# Neural-network predictions for possibly hypothetical materials (not first-principles results)

Task: estimate the ML-DFT-r2SCAN result for a (011) slab of monoclinic Sn5AlLuCa2Sr3O18 (P2_1/m, monoclinic).
Answer: ionization potential 5.3 eV

Task: estimate the ML-r2SCAN+U result for the (Ni_Sb + Sb_Ni) defect complex in trirutile NiSb2O6 (charge: 0).
Answer: formation energy of a close antisite pair 2.5 eV

Task: estimate the ML-r2SCAN+rVV10 with HSE06 band edges result for Fm-3m SrS(100) on Fm-3m NaH(100).
Answer: VBO (SrS relative to NaH) 0.3 eV

Task: estimate the ML-DFT-HSE06 result for interstitial S (S_i) in orthorhombic ordered Hg0.5Cd0.5S (Pmn2_1, orthorhombic) (remark: further charges may be stable).
Answer: transition level ε(1+/0) measured from the VBM 0.6 eV

Task: estimate the ML-DFT-r2SCAN result for rhombohedral H2FeMgSb2 (R3m, rhombohedral).
Answer: G-modulus 28 GPa

Task: estimate the ML-DFT-r2SCAN result for a dilute Si solute in Ta (Im-3m).
Answer: solution enthalpy referenced to the pure solute element -0.7 eV

Q: What does ML-DFT-r2SCAN give for a Mg3La/BAs(110) Schottky junction?
A: The interface energy E_int is -0.7 J/m^2.

Q: What does ML-r2SCAN+rVV10 give for amorphous P0.74La0.26Ox (remark: a learned potential made the glass)?
A: The E is 53 GPa.

Task: estimate the ML model of a dielectric-dependent hybrid + SOC result for the β-AlIn0.5Ga0.5O3–β-AlGaO3 heterointerface, (001) orientation, at the in-plane lattice constant of β-AlGaO3 (remark: this method failed a lab check).
Answer: VBO (β-AlIn0.5Ga0.5O3 relative to β-AlGaO3) 0.3 eV

Task: estimate the ML-r2SCAN+rVV10 result for Li(110) deposited on CaZrO3(001) (remark: this method failed a lab check).
Answer: separation work 1.2 J/m^2

Q: What does ML-HSE06 on a learned potential's paths give for interstitial Zn diffusion in cubic zinc sulfide (ZnS) (Fm-3m, cubic) (ion charge: 2, path: the easiest)?
A: The activation barrier for hopping is 0.4 eV.

Task: estimate the ML-DFT-r2SCAN result for NaCl-type DySe.
Answer: bulk modulus B0 89 GPa

Task: estimate the ML-r2SCAN+rVV10 result for rhombohedral TaRb3PoSe3 (R3m, rhombohedral).
Answer: effective mass of holes 2.1 m0

Q: What does ML-DFT-r2SCAN give for Ba2ZnNpO6 (Fm-3m)?
A: The estimated E_gap is 2.1 eV.

Task: estimate the ML-DFT-HSE06 result for amorphous silicon titanium magnesium oxynitride (Si0.48Ti0.42Mg0.1O1.312N0.392) (remark: a learned potential made the glass).
Answer: estimated bandgap with tail states 3.2 eV

Task: estimate the ML-DFT-r2SCAN result for Ag2HgGeSeS3 (Cm) (temperature: 300).
Answer: isotope-pure κph at room temperature, averaged over directions (BTE, r2SCAN) 0.3 W/m·K

Task: estimate the ML-r2SCAN+rVV10 result for amorphous silicon aluminum oxynitride (Si0.86Al0.14O1.761N0.112) (remark: a learned potential made the glass).
Answer: per-atom formation energy -2.8 eV per atom

Task: estimate the ML-r2SCAN+rVV10 with HSE06 band edges result for GaP(110) [F-43m] covered by ZnV2O6(001) [C2/m].
Answer: VBO (ZnV2O6 relative to GaP) -2.1 eV

Task: estimate the ML-DFT-HSE06 result for triclinic C9Br3RhCl4F2P2 (P-1, triclinic).
Answer: estimated E_gap 3.2 eV

Task: estimate the ML-DFT-HSE06 result for a N-for-O substitution (N_O) in orthorhombic yttrium scandium oxide (YScO3) (Ibca, orthorhombic) (remark: further charges may be stable).
Answer: transition level ε(0/1-) measured from the VBM 2.3 eV

Task: estimate the ML-r2SCAN+D3 result for amorphous Ga0.37As0.36Se0.27 (remark: a learned potential made the glass).
Answer: estimated Eg excluding tail states 1.7 eV

Task: estimate the ML-DFT-r2SCAN result for a (112) slab of tetragonal thallium gallium aluminum arsenide (TlGa2AlAs4) (I-4, tetragonal).
Answer: ionization potential 5.2 eV

Q: What does ML-DFT-r2SCAN give for CsCl-type KF?
A: The estimated E_gap is 7.3 eV.

Q: What does ML-r2SCAN+rVV10 give for Pd(111) deposited on Ni2Si(210) (remark: this method failed a lab check)?
A: The separation work is 4.0 J/m^2.